a-Sr0.8Ge0.2O1.2 in contact with InGaP2
functional: ML-r²SCAN with hybrid band edges
remark: a learned potential made the glass; this method failed a lab check
electron barrier: 1.26 eV

a-Zn0.6Y0.4O1.2 in contact with InP
functional: ML-r²SCAN with hybrid band edges
remark: a learned potential made the glass; this method failed a lab check
electron barrier: 1.07 eV